Approximate values from a learned model:

Calculations on amorphous C58H42 at 2.547 g/cm³ with ML-r²SCAN+rVV10 (remark: a learned potential made the glass) yield a tensile modulus of 435 GPa.